formula, space group, theory, result
Pt3Nb2Si, Pnma, ML-r2SCAN, modulus of rigidity 94 GPa
Ca6N3H2Br, P-3m1, ML-PBEsol, compression modulus 58 GPa